Formula	Symmetry	System	Method	Remark	Result
KNbO3–BaxSr1−xTiO3 (x = 0.5) heterointerface on a (001) KTaO3 substrate	-	-	an ML model of a dielectric-dependent hybrid + spin-orbit coupling	this method failed a lab check	electron barrier from the first layer into the second layer 0.53 eV
palladium	-	dilute Mn impurity	ML-r2SCAN	-	heat of solution ΔH_sol from the pure element -1.64 eV
cesium potassium thallium chloride Cs2KTl3Cl6	C2/m, monoclinic	-	ML-HSE06	-	estimated band gap 4.51 eV
Ca-Ag-Sn-Pt compound Ca3Ag14Sn2Pt9	Pbam, orthorhombic	(121)-oriented surface	an ML model of the study of adsorption in HSE06+D4 (starting from r²SCAN's structures)	-	energy of adsorption of CO from the D4-corrected HSE06 hybrid functional -1.87 eV